These calculated values have been blurred a little, so none is exact

formula, space group, system, method, remark, result
alpha-quartz silica, -, Cu-C pair (Cu_i–C_Si), approximate HSE06, C_Si–Cu_i(-2) can rearrange into a lower defect; the host may rearrange around C_Si–Cu_i(-2); some electrons of C_Si–Cu_i(-2) may be the host's own; C_Si–Cu_i can rearrange into a lower defect; the host may rearrange around Cu_i(-1), binding energy (positive if they attract) (C_Si(0) + Cu_i(-1) + e⁻ → C_Si–Cu_i(-2)) 2.17 eV
4H-silicon carbide, -, Sc-B pair (Sc_Si–B_C), approximate HSE06, B_C–Sc_Si can rearrange into a lower defect, binding energy (positive if they attract) (B_C(-1) + Sc_Si(-1) → B_C–Sc_Si(-2)) -1.2 eV
beta-gallium oxide, -, Ga-N pair (Ga_i–N_O), approximate HSE06, -, binding energy (positive if they attract) (N_O(-1) + Ga_i(+3) → N_O–Ga_i(+2)) 2.26 eV
monoclinic HfO2, P21/c, W on Hf's site next to a vacancy of Hf, approximate HSE06, W_Hf–v_Hf can rearrange into a lower defect; v_Hf(-4) may not be converged, binding energy (positive if they attract) (W_Hf(+1) + v_Hf(-4) → W_Hf–v_Hf(-3)) 1.55 eV
Si (silicon), -, Sn-As pair (Sn_Si–As_Si), approximate HSE06, -, binding energy (positive if they attract) (Fermi level at the valence band's top) 0.13 eV
AlN (aluminum nitride), -, Ti-Be pair (Ti_Al–Be_Al), approximate HSE06, -, binding energy (positive if they attract) (Be_Al(-1) + Ti_Al(0) → Be_Al–Ti_Al(-1)) 0.08 eV
HfZrO4 (HZO), No. 7, "Ga-Ga pair (Ga_Hf–Ga_Hf), an ordered alloy", approximate HSE06, the host may rearrange around Ga_Hf–Ga_Hf(0), binding energy (positive if they attract) (Ga_Hf(0) + Ga_Hf(0) → Ga_Hf–Ga_Hf(0)) 1.54 eV
InP (indium phosphide), -, Be-Be pair (Be_In–Be_In), approximate HSE06, the host may rearrange around Be_In–Be_In(0), binding energy (positive if they attract) (between neutral defects) 0.95 eV
rutile titanium dioxide, No. 136, H-H pair (H_i–H_i), approximate HSE06, sensitive to the host's soft mode, binding energy (positive if they attract) (H_i(0) + H_i(0) → H_i–H_i(0)) 0.51 eV
alpha-alumina, -, O-Ga pair (O_i–Ga_Al), approximate HSE06, -, binding energy (positive if they attract) (Ga_Al(0) + O_i(+1) → Ga_Al–O_i(+1)) 0.51 eV
monoclinic ZrO2, P21/c, La on Zr's site next to Mg on Zr's site, approximate HSE06, the host may rearrange around La_Zr–Mg_Zr(+1); a lower state of La_Zr–Mg_Zr(+1) may be missing; the host may rearrange around La_Zr(+2); the host may rearrange around Mg_Zr(+2), binding energy (positive if they attract) (Fermi level at the host's own trapped hole's level) 0.71 eV
GaAs (gallium arsenide), -, H-Sn pair (H_i–Sn_Ga), approximate HSE06, -, binding energy (positive if they attract) (between neutral defects) 1.86 eV